Estimated by a model fitted to DFT

{"compound": "hexagonal lanthanum oxide", "system": "Te(i) migration, -2 charge state", "method": "ML-estimated r2SCAN", "migration barrier [eV]": 0.95}
{"compound": "corundum alumina", "system": "Ga(i) migration, -1 charge state", "method": "ML-r2SCAN", "migration barrier [eV]": 1.63}
{"compound": "ordered zincblende GaInAs2", "system": "B(i) migration, -1 charge state", "method": "ML-predicted r2SCAN", "migration barrier [eV]": 0.98}
{"compound": "ordered ferroelectric HZO", "system": "Ta(i) migration, +1 charge state", "method": "ML-predicted r2SCAN", "migration barrier [eV]": 2.1}
{"compound": "monoclinic zirconia", "system": "vacancy-assisted diffusion of substitutional antimony on zirconium sites, -3 charge state", "method": "ML-predicted r2SCAN", "migration barrier [eV]": 2.73}
{"compound": "polar orthorhombic hafnium oxide", "system": "Fe(i) migration, +2 charge state", "method": "ML-estimated r2SCAN", "migration barrier [eV]": 2.37}
{"compound": "C", "space_group": "Fd-3m", "system": "Fe migration by the interstitial mechanism, diamond-cubic, charge +2", "method": "surrogate r2SCAN", "migration barrier [eV]": 2.24}
{"compound": "SiC", "space_group": "F-43m", "system": "Fe migration by the vacancy mechanism, 3C, on Si's site, paired with a vacancy of Si, charge -1", "method": "ML-r2SCAN", "migration barrier [eV]": 3.99}
{"compound": "silicon", "system": "vacancy-assisted diffusion of substitutional arsenic on silicon sites, +1 charge state", "method": "ML-estimated HSE06", "migration barrier [eV]": 1.36}
{"compound": "SiO2", "space_group": "P3221", "system": "P migration by the vacancy mechanism, α-quartz, on O's site, paired with a vacancy of O, charge +1", "method": "ML-estimated r2SCAN", "migration barrier [eV]": 3.96}
{"compound": "zinc telluride", "system": "S(i) migration, +1 charge state", "method": "ML-estimated r2SCAN", "migration barrier [eV]": 0.61}
{"compound": "zincblende zinc sulfide", "system": "vacancy-assisted diffusion of substitutional nitrogen on sulfur sites, -1 charge state", "method": "estimated HSE06", "migration barrier [eV]": 2.75}
{"compound": "rutile germanium dioxide", "system": "vacancy-assisted diffusion of substitutional carbon on oxygen sites, neutral", "method": "estimated r2SCAN", "migration barrier [eV]": 2.82}
{"compound": "rocksalt tantalum carbide", "system": "vacancy-assisted diffusion of substitutional manganese on carbon sites", "method": "estimated r2SCAN", "migration barrier [eV]": 4.24}
{"compound": "SnO2", "space_group": "P42/mnm", "system": "Fe migration by the interstitial mechanism, rutile, charge +2", "method": "estimated r2SCAN", "migration barrier [eV]": 0.69}
{"compound": "titanium nitride", "system": "vacancy-assisted diffusion of substitutional zirconium on nitrogen sites", "method": "ML-r2SCAN", "migration barrier [eV]": 3.97}
{"compound": "WSe2", "space_group": "P63/mmc", "system": "Sn migration by the interstitial mechanism, bulk 2H, charge 0", "method": "ML-predicted r2SCAN", "migration barrier [eV]": 1.25}
{"compound": "bixbyite yttrium oxide", "system": "Ti(i) migration, +1 charge state", "method": "ML-r2SCAN", "migration barrier [eV]": 1.65}
{"compound": "Ga2O3", "space_group": "C2/m", "system": "I migration by the interstitial mechanism, β-phase, charge -1", "method": "ML-predicted r2SCAN", "migration barrier [eV]": 0.67}
{"compound": "Si3N4", "space_group": "P63/m", "system": "As migration by the interstitial mechanism, β-phase, charge +3", "method": "ML-estimated HSE06", "migration barrier [eV]": 0.39}
{"compound": "WC-type tantalum nitride", "system": "vacancy-assisted diffusion of substitutional hafnium on nitrogen sites", "method": "surrogate r2SCAN", "migration barrier [eV]": 4.79}
{"compound": "bulk 2H-molybdenum disulfide", "system": "W(i) migration, +6 charge state", "method": "surrogate r2SCAN", "migration barrier [eV]": 1.56}
{"compound": "aluminum arsenide", "system": "vacancy-assisted diffusion of substitutional nitrogen on arsenic sites, +1 charge state", "method": "ML-predicted HSE06", "migration barrier [eV]": 2.73}
{"compound": "rocksalt titanium carbide", "system": "vacancy-assisted diffusion of substitutional lithium on titanium sites", "method": "ML-estimated r2SCAN", "migration barrier [eV]": 4.4}